{"compound": "amorphous Mo₄₉W₄₅Al₆", "method": "ML-r2SCAN meta-GGA", "remark": "a learned potential made the glass; the modulus is about 15% above a fully relaxed glass's", "E [GPa]": 196}
{"compound": "amorphous Co₈₆Fe₉Ta₅", "method": "ML-r2SCAN meta-GGA", "remark": "a learned potential made the glass; the modulus is about 15% above a fully relaxed glass's", "E [GPa]": 163}